Task: estimate the ML-r2SCAN+rVV10 result for tetragonal CaAlBi (space group P4/nmm).
Answer: longitudinal sound speed 3.34 km/s

Task: estimate the ML-r2SCAN + spin-orbit coupling result for tetragonal KLi2BN2 (space group I4/mmm).
Answer: valence spin splitting 0.01 meV

Task: estimate the ML-r2SCAN meta-GGA result for hexagonal GeYCo (space group P63/mmc).
Answer: Poisson ratio 0.258

Q: What does ML-r2SCAN meta-GGA give for cubic TiFeZnSb (space group F-43m)?
A: The cohesive energy is 3.45 eV/atom.

Q: What does ML-r2SCAN+rVV10 give for trigonal ThSnI6 (space group P-31c) (at a temperature of 300 K)?
A: The tunnelling percent of conductivity is 31.8.

Task: estimate the ML-r2SCAN meta-GGA result for LaPdCuAs2 (space group I-4m2).
Answer: least unscreened plasma energy over polarisations 3.63 eV

Task: estimate the ML-r2SCAN+rVV10 result for rhombohedral Ca7Y7In (space group R-3).
Answer: width of hyperbolic range 0.000 eV

Task: estimate the ML-r2SCAN meta-GGA result for orthorhombic Li2Ir3Be2 (space group Pbam).
Answer: interband ε2 (5 eV) 6.38